Neural-network predictions for real and hypothetical materials (not calculations):

When Fe₃CrO₆ (Ia3̄, cubic) is calculated with ML-r²SCAN+U (remark: without LO-TO splitting), the highest phonon wavenumber at q = 0 (without LO–TO splitting) is 676 1/cm. We ran ML-DFT-r2SCAN on Nb dissolved in Al at 400 K and found that its grain boundary segregation free energy is -0.39 eV. We ran ML-r²SCAN+U+rVV10 on the (001) surface of Cs2TiHF7 (P21/m) and found that its ionization potential is 8.40 eV. We ran ML-DFT-r2SCAN on a crystalline HfRu/a-Al₂O₃ stack (remark: a learned potential made the glass; this method failed a lab check) and found that its WF_eff is 3.91 eV. We ran ML-DFT-r2SCAN on a (101̄4) slab of NaLaO₂ (sodium lanthanum oxide) (R3̄m, rhombohedral) and found that its surface energy γ is 0.56 J/m². We ran ML-r²SCAN+rVV10 on the TlCdAsSe₃(110) surface (P4/m, tetragonal) and found that its surface energy γ is 0.30 J/m². When the V₄Si₆W₉O₄₉(133̄) surface (Cc, monoclinic) (from the bulk band edges) is calculated with ML-DFT-HSE06, the ionization potential is 9.71 eV. When an Ag(001)/Nb₂O₅(100) stack is calculated with ML-r²SCAN+rVV10 (remark: this method failed a lab check), the interface separation energy is 0.73 J/m². When rhombohedral RbNdS₂(101̄4) with a cubic FeNi₃(100) overlayer is calculated with ML-r²SCAN+rVV10 with HSE06 band edges (remark: this method failed a lab check; 4f levels left out), the Schottky barrier Φn is 0.52 eV. We ran ML-r²SCAN+rVV10 on Ge₁₀H₈ClN₃O₂ (P1̄, triclinic) and found that its effective mass of electrons is 1.19 m_e. When K4AmF10 (C2/m) is calculated with ML-r²SCAN and HSE06, the static relative permittivity is 6.15. When a (111) slab of Tm₂Sn₂O₇ (thulium stannate) (Fd3̄m, cubic) is calculated with ML-DFT-r2SCAN (remark: 4f levels left out), the ionization potential is 5.98 eV. When amorphous 72HfO₂–14.3In₂O₃–13.7BaO (mol%) is calculated with ML-r²SCAN+rVV10 (remark: a learned potential made the glass), the mass per unit volume is 8.15 g/cm³. We ran ML-DFT-r2SCAN on Hf₃₀AlSn₁₈Si₅ (R3̄m, rhombohedral) and found that its bulk modulus B is 122 GPa. When amorphous 33TeO₂–27MgO–22GeO₂–18SnO₂ (mol%) is calculated with ML-r²SCAN+rVV10 (remark: a learned potential made the glass), the mass per unit volume is 5.02 g/cm³. When OsZn on amorphous SiO2 is calculated with ML-DFT-r2SCAN (remark: a learned potential made the glass; this method failed a lab check), the WF_eff is 3.91 eV.